Machine-learning estimates, not calculations

hexagonal BN, iron–sodium defect pair (Fe_i–Na_i) | estimated HSE06 | complex binding energy (energy released on pairing) for Fe_i^{0} + Na_i^{0} ⇌ (Fe_i-Na_i)^{0} 1.57 eV
α-quartz GeO2 in P3121, Al on Ge's site next to Sn on Ge's site | ML-predicted HSE06 (remark: shallow levels aren't counted) | charge-state transition level (−1/0) referenced to the VBM 1.62 eV
θ-Al2O3 in C2/m, selenium hopping between interstitial positions, doubly negative | ML-HSE06 | migration barrier 1.41 eV
GaAs, aluminum–nitrogen defect pair (Al_Ga–N_As) | ML-HSE06 | complex binding energy (energy released on pairing) for Al_Ga^{0} + N_As^{0} ⇌ (Al_Ga-N_As)^{0} 0.27 eV
ZnTe, zinc-vacancy-assisted migration of zinc-site manganese, doubly negative | ML-estimated HSE06 | migration barrier 1.26 eV
AlN, hafnium–silicon defect pair (Hf_Al–Si_N) | ML-predicted HSE06 | complex binding energy (energy released on pairing) for Hf_Al^{+1} + Si_N^{-1} ⇌ (Hf_Al-Si_N)^{0} 0.95 eV
zinc-blende InP in F-43m, N on P's site next to Si on In's site | ML-predicted HSE06 | complex binding energy (energy released on pairing) for neutral pair from neutral constituents -0.09 eV
CaF2 in Fm-3m, oxygen–scandium defect pair (O_F–Sc_Ca) | ML-predicted HSE06 | complex binding energy (energy released on pairing) for O_F^{0} + Sc_Ca^{+1} ⇌ (O_F-Sc_Ca)^{+1} 0.24 eV